Estimates, from a fitted model

ML-estimated formation energy [eV per atom]:
Cs(NAg3)NAg2: 0.30
Nd11Al9Ni4: -0.49
Lu2Ga: -0.55
Cs2LaBr5: -2.24
Li16.22N0.2Si4: -0.24
SnRuF7: -2.24
YAlSeO2: -3.11
LiClO3: -0.78
AuI3: -0.06
ScTlF4: -3.42
Fe3Ti4Rh: -0.42
Mg2CdIn2Se6: -0.93
Ta4Ag12S13: -0.50
Pr0.1La3.9Sb3: -1.24
Hf3Pt5 (Ibam, #72): -1.13
Sr2Zr2Ta3N9: -1.48
Ba3S4: -2.06
Cd2C3: 0.50
Ag3P: 0.03
Na3Cd: -0.02
BiSBr0.89Cl0.11: -0.58
Cs2Sc7 (Pbam): -0.06
Tl2Fe2TcBr6Cl6: -0.87
Zr5Al3.2Au0.8: -0.55